Estimates from a network trained on simulations (not simulated directly):

ML-r2SCAN+rVV10 predicts that amorphous Hf51Ag30Al19 oxide (remark: a learned potential made the glass) has a mean bond length of 2.149 Å.